A fitted model's guesses for materials that may not exist (not first-principles results)

[ML-r2SCAN+rVV10] amorphous Ti62W23Si15 oxide (remark: a learned potential made the glass): E = 74 GPa
[ML-r2SCAN+rVV10] amorphous In59Si32Ga9 oxide (remark: a learned potential made the glass): E = 93 GPa
[ML-r2SCAN+rVV10] amorphous Ga10S84Te6 (remark: a learned potential made the glass): E = 14.2 GPa
[ML-r2SCAN+rVV10] amorphous Si70Cu30 oxynitride with 38% N (remark: a learned potential made the glass): E = 116 GPa
[ML-r2SCAN+rVV10] melt-quenched amorphous Sn0.5Se0.2Ag0.19Ge0.11 (remark: a learned potential made the glass): E = 43.4 GPa
[ML-r2SCAN+rVV10] melt-quenched amorphous Ta0.51La0.19Ba0.16Ti0.14O2 (remark: a learned potential made the glass): E = 77 GPa
[ML-r2SCAN] amorphous Fe70Si15B10Hf5 (remark: a learned potential made the glass; the modulus is about 15% above a fully relaxed glass's): E = 158 GPa
[ML-r2SCAN+rVV10] melt-quenched amorphous Te-Se-Ge (40 at.% Se and 10 at.% Ge, balance Te) (remark: a learned potential made the glass): E = 16.8 GPa
[ML-r2SCAN+rVV10] melt-quenched amorphous Zr0.55Zn0.18In0.17Ga0.1O1.69 (remark: a learned potential made the glass): E = 123 GPa
[ML-r2SCAN] a-Co0.71Fe0.19B0.1 (remark: a learned potential made the glass; the modulus is about 15% above a fully relaxed glass's): E = 161 GPa
[ML-r2SCAN] amorphous Fe74P15C11 (remark: a learned potential made the glass; the modulus is about 15% above a fully relaxed glass's): E = 157 GPa
[ML-r2SCAN+rVV10] melt-quenched amorphous Ag0.46Se0.23As0.16Ge0.15 (remark: a learned potential made the glass): E = 41.8 GPa
[ML-r2SCAN+rVV10] amorphous Ta78Cr22 oxide (remark: a learned potential made the glass): E = 85 GPa
[ML-r2SCAN+rVV10] melt-quenched amorphous Ge0.62As0.38 (remark: a learned potential made the glass): E = 58 GPa
[ML-r2SCAN+rVV10] melt-quenched amorphous Al0.64Ti0.2Zr0.16O1.68 (remark: a learned potential made the glass): E = 148 GPa
[ML-r2SCAN+rVV10] amorphous Hf88Cr7Al5 oxide (remark: a learned potential made the glass): E = 146 GPa